| Formula | Method | Remark | n-type SBH [eV] |
|---|---|---|---|
| VS₂ contact to single-layer InSe | ML-r2SCAN+rVV10 with HSE06 band edges | this method failed a lab check | 1.40 |
| PdBi₂ contact to single-layer BiOBr | ML-r2SCAN+rVV10 with HSE06 band edges | this method failed a lab check | -0.44 |
| monolayer GaS on Mo(100) | ML-r2SCAN+rVV10 with HSE06 band edges | this method failed a lab check | 1.46 |
| monolayer HfS2 on NbC(100) | ML-r2SCAN+rVV10 with HSE06 band edges | this method failed a lab check | 0.25 |
| TiSe₂ contact to single-layer HfSe₂ | ML-r2SCAN+rVV10 with HSE06 band edges | this method failed a lab check | 0.66 |
| W(111) contact to single-layer SnSe₂ | ML-r2SCAN+rVV10 with HSE06 band edges | this method failed a lab check | 0.34 |
| Pt(110) contact to single-layer PbI₂ | ML-r2SCAN+rVV10 with HSE06 band edges | this method failed a lab check | 0.70 |
| VTe₂ contact to single-layer antimonene | ML-r2SCAN+rVV10 with HSE06 band edges | this method failed a lab check | 1.23 |
| Ru(101̄0) contact to single-layer BiOCl | ML-r2SCAN+rVV10 with HSE06 band edges | this method failed a lab check | -0.29 |
| Fe(100) contact to single-layer MoSe₂ | ML-r2SCAN+rVV10 with HSE06 band edges | this method failed a lab check | 0.53 |
| TaN(110) contact to single-layer SnS | ML-r2SCAN+rVV10 with HSE06 band edges | this method failed a lab check | 1.06 |
| ZrC(100) contact to single-layer ZrNCl | ML-r2SCAN+rVV10 with HSE06 band edges | this method failed a lab check | 0.05 |
| monolayer SnS on ZrSiTe | ML-r2SCAN+rVV10 with HSE06 band edges | this method failed a lab check | 1.72 |
| Au(111) contact to single-layer PtTe₂ | ML-r2SCAN+rVV10 with HSE06 band edges | this method failed a lab check | 0.74 |
| ZrSiS contact to single-layer WSe₂ | ML-r2SCAN+rVV10 with HSE06 band edges | this method failed a lab check | 1.35 |
| NbSe₂ contact to single-layer HfSe₂ | ML-r2SCAN+rVV10 with HSE06 band edges | this method failed a lab check | 0.88 |
| Pt₃Sn(111) contact to single-layer MoSe₂ | ML-r2SCAN+rVV10 with HSE06 band edges | this method failed a lab check | 0.82 |
| TiS₂ contact to single-layer SnO | ML-r2SCAN+rVV10 with HSE06 band edges | this method failed a lab check | 3.22 |
| monolayer PdSe2 on Cu(111) | ML-r2SCAN+rVV10 with HSE06 band edges | this method failed a lab check | 0.91 |
| monolayer SnO on AuAl2(111) | ML-r2SCAN+rVV10 with HSE06 band edges | this method failed a lab check | 1.62 |
| CuZn(110) contact to single-layer SnS₂ | ML-r2SCAN+rVV10 with HSE06 band edges | this method failed a lab check | 0.66 |
| Hf(0001) contact to single-layer ZrS₂ | ML-r2SCAN+rVV10 with HSE06 band edges | this method failed a lab check | 0.61 |
| Pb(110) contact to single-layer Bi₂Te₃ | ML-r2SCAN+rVV10 with HSE06 band edges | this method failed a lab check | -0.77 |
| Al(110) contact to single-layer GeS | ML-r2SCAN+rVV10 with HSE06 band edges | this method failed a lab check | 0.88 |
| Rh(111) contact to single-layer SnS₂ | ML-r2SCAN+rVV10 with HSE06 band edges | this method failed a lab check | 0.43 |
| monolayer α-In2Se3 (octahedral In down) on Rh(111) | ML-r2SCAN+rVV10 with HSE06 band edges | this method failed a lab check | -0.31 |
| NiSi₂(110) contact to single-layer arsenene | ML-r2SCAN+rVV10 with HSE06 band edges | this method failed a lab check | 0.68 |
| NbN(100) contact to single-layer GaTe | ML-r2SCAN+rVV10 with HSE06 band edges | this method failed a lab check | 0.28 |
| monolayer Bi2Te3 on VTe2 | ML-r2SCAN+rVV10 with HSE06 band edges | this method failed a lab check | -0.18 |
| In(001) contact to single-layer ZrSe₂ | ML-r2SCAN+rVV10 with HSE06 band edges | this method failed a lab check | 0.24 |
| Pb(100) contact to single-layer TiS₃ | ML-r2SCAN+rVV10 with HSE06 band edges | this method failed a lab check | 0.20 |
| Cd(0001) contact to single-layer GaSe | ML-r2SCAN+rVV10 with HSE06 band edges | this method failed a lab check | 0.51 |